According to ML-DFT-HSE06, amorphous As30Ge11S42Sb17 (remark: a learned potential made the glass) has a predicted energy gap excluding band tails of 2.03 eV.

According to ML-DFT (LDA), TiFeRhAl in P4/nmm has an incompressibility of 233 GPa.

At the ML-DFT-r2SCAN level, the (101) facet of Sc3V2N5 in P2/c shows an electron work function of 2.67 eV.

According to ML-r²SCAN with HSE06 band edges, interstitial Er in KErO2 in R-3m (in the growth that favours it most) (remark: further charges may be stable) has a midgap formation energy of 4.40 eV.

At the ML-DFT-r2SCAN level, Ba3LaAl6 in P3m1 shows a formation energy from the elements of -0.31 eV per atom.

At the ML-DFT-r2SCAN level, Zr2PaCd2 in Ima2 shows a shear modulus G of 35.1 GPa.

According to ML-r²SCAN+rVV10, P42/mnm ZnSb2O6(100) on P4/nmm LaOBr(001) (remark: this method failed a lab check) has a work per unit area to separate the interface into two free surfaces of 0.29 J/m².

At the ML-DFT-r2SCAN level, BaHfGe2O7 in C2 (remark: without LO-TO splitting) shows a highest-frequency Γ mode without LO–TO splitting of 881 cm-1.

At the ML-r²SCAN+rVV10 level, lutetium niobate (010) (C2/c) on a titanium carbide (100) (Fm-3m) substrate (remark: this method failed a lab check) shows a work per unit area to separate the interface into two free surfaces of 1.15 J/m².

According to ML-r²SCAN+rVV10, vanadium aluminum carbide (10-10) (P63/mmc) on a silicon(110) (Fd-3m) substrate (remark: this method failed a lab check) has a work per unit area to separate the interface into two free surfaces of 2.10 J/m².

At the ML-DFT-r2SCAN level, Co64Nb15Sc21 glass (remark: a learned potential made the glass; the modulus is about 15% above a fully relaxed glass's) shows an E of 114 GPa.

At the ML-r²SCAN+rVV10 level, barium pyroselenite in C2/c shows a formation energy from the elements of -1.62 eV per atom.